Mg2UZnO6 (C2) by ML-r²SCAN shifted to the HSE06 gap -> refractive index at 589 nm (along c) 2.0
orthorhombic CrF$_5$Sr (P2$_1$2$_1$2$_1$) by ML-r²SCAN+U shifted to the HSE06 gap -> refractive index at 589 nm (along c) 1.5
tetragonal CrF$_8$Li$_2$Np (I$\bar{4}$m2) by ML-r²SCAN shifted to the HSE06 gap -> refractive index at 589 nm (along c) 1.6
monoclinic As$_2$NaNbO$_8$ (P2$_1$/m) by ML-r²SCAN shifted to the HSE06 gap -> refractive index at 589 nm (along c) 1.9
orthorhombic SiTe$_4$Zr (Cmc2$_1$) by ML-r²SCAN+rVV10 shifted to the HSE06 gap -> refractive index at 589 nm (along c) 4.3
orthorhombic InPo$_6$Sc$_3$ (Cmc2$_1$) by ML-r²SCAN+rVV10 shifted to the HSE06 gap -> refractive index at 589 nm (along c) 4.5
hexagonal Ba$_2$CrNbO$_6$ (P6$_3$/mmc) by ML-r²SCAN+U shifted to the HSE06 gap -> refractive index at 589 nm (along c) 2.3
RbEr2Au3Se5 (Cmcm) by ML-r²SCAN shifted to the HSE06 gap -> refractive index at 589 nm (along c) 3.2
orthorhombic K$_2$N$_{10}$Rb$_3$Ta$_5$ (Pna2$_1$) by ML-r²SCAN shifted to the HSE06 gap -> refractive index at 589 nm (along c) 2.3
orthorhombic Li$_3$O$_{14}$Pu$_4$RbY$_2$ (Cmcm) by ML-r²SCAN shifted to the HSE06 gap -> refractive index at 589 nm (along c) 2.2
γ-Bi$_2$MoO$_6$ by ML-r²SCAN shifted to the HSE06 gap -> refractive index at 589 nm (along c) 2.5
orthorhombic KNaNd$_2$O$_4$ (Pmm2) by ML-r²SCAN shifted to the HSE06 gap -> refractive index at 589 nm (along c) 1.9
trigonal Ba$_3$O$_8$SnTi$_2$ (P$\bar{3}$m1) by ML-r²SCAN+U shifted to the HSE06 gap -> refractive index at 589 nm (along c) 2.1
tetragonal BeMgP$_4$Sn$_2$ (I$\bar{4}$) by ML-r²SCAN shifted to the HSE06 gap -> refractive index at 589 nm (along c) 3.4
tetragonal GeO$_4$W (I4$_1$md) by ML-r²SCAN+U shifted to the HSE06 gap -> refractive index at 589 nm (along c) 2.2
tetragonal CaS$_2$Sn (P4/nmm) by ML-r²SCAN+rVV10 shifted to the HSE06 gap -> refractive index at 589 nm (along c) 3.4
MgGa4O10 (Pmm2) by ML-r²SCAN+U shifted to the HSE06 gap -> refractive index at 589 nm (along c) 1.8
tetragonal As$_2$Ca$_2$CsK (P4mm) by ML-r²SCAN+rVV10 shifted to the HSE06 gap -> refractive index at 589 nm (along c) 2.7
Na2LiSbS4 (I-42m) by ML-r²SCAN+rVV10 shifted to the HSE06 gap -> refractive index at 589 nm (along c) 2.3
triclinic AlLa$_3$O$_9$Sc$_2$ (P$\bar{1}$) by ML-r²SCAN shifted to the HSE06 gap -> refractive index at 589 nm (along c) 2.1
trigonal AlAs$_4$Ga$_2$In (P$\bar{3}$1m) by ML-r²SCAN+rVV10 shifted to the HSE06 gap -> refractive index at 589 nm (along c) 3.8
rhombohedral Ba$_4$NiO$_6$ (R$\bar{3}$c) by ML-r²SCAN+U shifted to the HSE06 gap -> refractive index at 589 nm (along c) 2.4
monoclinic Cl$_5$LaOTcTl (C2/c) by ML-r²SCAN+rVV10 shifted to the HSE06 gap -> refractive index at 589 nm (along c) 2.3
KCaYCl6 (P312) by ML-r²SCAN+rVV10 shifted to the HSE06 gap -> refractive index at 589 nm (along c) 1.6